# A fitted model's guesses (not calculations)

Formula  Symmetry  Theory  CBM effective mass [m_0]
Mg₃B₂N₄  P2/c, no. 13  ML-DFT (r2SCAN)  0.4